# Approximate values from a learned model

orthorhombic YSc₂Cu₄Ge₄ (Immm)
functional: ML-r2SCAN
fraction of daylight transmitted by a 10-nm-thick film: 22.0 %

cubic TiNbAgW (F-43m)
functional: ML-r2SCAN
fraction of daylight transmitted by a 10-nm-thick film: 19.2 %

tetragonal Ga₂Ag₃ (P4/nmm)
functional: ML-r2SCAN
fraction of daylight transmitted by a 10-nm-thick film: 20.7 %

tetragonal Ta₂Nb₅Au (I4/mmm)
functional: ML-r2SCAN
fraction of daylight transmitted by a 10-nm-thick film: 18.8 %